Estimates for ideal, clean interfaces

Within ML-estimated r2SCAN+rVV10, BaAg₅(10-10)/CuS₂(100) is found to have a work of separation of 1.8 J/m².
Within ML-estimated r2SCAN+rVV10, Pt₃Ge(101)/ThTe(110) is found to have a work of separation of 2.9 J/m².
Ir₃Si(110)/Sr₃BiN(110) was studied in ML-estimated r2SCAN+rVV10 (remark: this method failed a lab check: work of separation), where its work of separation equals 2.5 J/m².
Fm-3m Co(111) on I4/mcm RbN3(001) was studied in ML-estimated r2SCAN+rVV10 (remark: this method failed a lab check: work of separation), where its work of separation equals 1 J/m².
Within ML-estimated r2SCAN+rVV10, PbSb₂O₆(10-11)/CdCl₂(0001) is found to have a work of separation of 0.2 J/m².
rhombohedral InSe(0001)/Ba₂ZnSb₂(110) was studied in ML-estimated r2SCAN+rVV10, where its work of separation equals 0.3 J/m².
P-3m1 Ta2C(0001) on Pm-3m SrHg(100) was studied in ML-estimated r2SCAN+rVV10, where its work of separation equals 2.6 J/m².
Within ML-estimated r2SCAN+rVV10, trigonal La₂O₃(01-11)/RbHoS₂(11-20) is found to have a work of separation of 1 J/m².
TbN(100)/BaSe(100) was studied in ML-estimated r2SCAN+rVV10, where its work of separation equals 0.5 J/m².
Within ML-estimated r2SCAN+rVV10, Ir₃Si(001)/TiO₂(112) (I4₁/amd) (remark: this method failed a lab check: work of separation) is found to have a work of separation of 2 J/m².
Within ML-estimated r2SCAN+rVV10, Pt₅Se₄(001)/rhombohedral LaAlO₃(11-20) (remark: this method failed a lab check: work of separation) is found to have a work of separation of 0.8 J/m².
I4/mcm Hf2Ge(101) on Fd-3m ScNi2(111) was studied in ML-estimated r2SCAN+rVV10, where its work of separation equals 3.8 J/m².
Ti₂AlC(0001)/MgI₂(0001) was studied in ML-estimated r2SCAN+rVV10 (remark: this method failed a lab check: work of separation), where its work of separation equals 0.5 J/m².
VNi₃(001)/TaSe₃(001) was studied in ML-estimated r2SCAN+rVV10, where its work of separation equals 2.2 J/m².
Within ML-estimated r2SCAN+rVV10, Ti₉Se₂(010)/Be(0001) is found to have a work of separation of 2.1 J/m².
Fm-3m Xe(111) on Pmn21 Cu2CdSiS4(010) was studied in ML-estimated r2SCAN+rVV10, where its work of separation equals 0.2 J/m².